Estimated by a model fitted to DFT

ML-predicted HSE06 run on cubic BN, complex of Ge occupying one B site and Na occupying one B site at nearest-neighbour separation (remark: shallow levels aren't counted) finished: transition level above valence band (+1/0) = 1.05 eV
ML-predicted HSE06 run on monoclinic HfO2 [P21/c], In occupying one Hf site directly beside the O interstitial (remark: shallow levels aren't counted) finished: -1/-3 charge-state transition energy above the VBM = 2.7 eV
ML-estimated HSE06 run on α-Al2O3, Cl_O-Sc_Al complex (remark: shallow levels aren't counted) finished: energy of the +2/+1 transition above the valence band top = 0.26 eV
ML-estimated HSE06 run on wurtzite AlN, nearest-neighbor pair of a Fe interstitial and a vacant N site (remark: shallow levels aren't counted) finished: +3/+2 level, VBM-referenced = 0.7 eV
ML-predicted HSE06 run on Hf0.5Zr0.5O2 in hafnia's polar orthorhombic form, with Hf and Zr in alternate (001) planes, complex of C at an O site and a Cd atom occupying a Hf site (remark: shallow levels aren't counted) finished: energy of the +4/+2 transition above the valence band top = 2.68 eV
ML-predicted HSE06 run on monoclinic Ga2O3, F on O's site next to interstitial Be (remark: shallow levels aren't counted) finished: energy of the +3/+1 transition above the valence band top = 3.56 eV